Estimates for ideal, clean interfaces

P6/mmm YCo5(10-10) on P4/nmm HfSiS(001) / ML-r2SCAN+rVV10 / work of separation per unit area 1.8 J/m2
tetragonal CuAu(110) deposited on rhombohedral Al2O3(0001) / ML-r2SCAN+rVV10 (remark: this method failed a lab check: work of separation) / work of separation per unit area 1.11 J/m2
hexagonal WSe2(0001) deposited on trigonal MgI2(0001) / ML-r2SCAN+rVV10 / work of separation per unit area 0.21 J/m2
cubic Fe4N(110) deposited on hexagonal Ru7B3(11-20) / ML-r2SCAN+rVV10 / work of separation per unit area 5.23 J/m2